# A fitted model's guesses for possibly hypothetical materials (not calculations)

ML-r2SCAN meta-GGA run on tetragonal LuZnPO in P4/nmm, No. 129, at 300 K finished: isochoric volumetric heat capacity = 2.27 MJ/(m³ K)
ML-HSE06 hybrid DFT run on triclinic La35InMo6O72 in P1, No. 1 finished: predicted band gap in the presence of spin-orbit coupling = 3.77 eV
ML-r2SCAN meta-GGA run on tetragonal SrLa2N3 in I4/mmm, No. 139 finished: DOS at the Fermi level = 0.61 per eV per atom
ML-r2SCAN+D4 run on tetragonal MgTe3 in P4/mmm, No. 123 finished: crystallographic density Dx = 5.72 g/cm^3
ML-r2SCAN meta-GGA run on rhombohedral Sc12ZnAu4C6 in R-3m, No. 166 finished: Pugh ratio (K/G) = 2.21
ML-r2SCAN+rVV10 run on sodium(110) on α-cristobalite-structured silica(001) (remark: this method failed a lab check) finished: work of adhesion (lesser of the work of separation and twice the metal surface energy) = 0.57 J/m^2
ML-r2SCAN+rVV10 with HSE06 band edges run on Pnma thorium diselenide (001)/Pna2_1 beryllium silicon nitride (010) heterojunction finished: conduction band step from BeSiN2 to ThSe2 = -3.50 eV
ML-HSE06+SOC run on Al0.625Ga0.375As0.8125P0.1875/AlxGa1−xAs (x = 0.1875) heterojunction on a (001) GaAs substrate finished: predicted band gap Eg of Al0.625Ga0.375As0.8125P0.1875 = 1.93 eV
ML-r2SCAN meta-GGA run on cubic ordered BeSe0.25S0.75 in P-43m, No. 215, at 300 K finished: median vg of heat-carrying phonons = 4.11 km s⁻¹
ML-r2SCAN+rVV10 run on Ba3Al2O6 in C2/c finished: energy spacing of the two uppermost valence bands = 0.003 eV
ML-r2SCAN meta-GGA run on orthorhombic ZrMnIn in Imma, No. 74 finished: reflectance at a wavelength of 633 nm = 50.8 %
ML-r2SCAN+rVV10 run on orthorhombic Be4CuTe3 in Pmmm, No. 47 finished: √⟨v_F²⟩ = 6.49 ×10⁵ m/s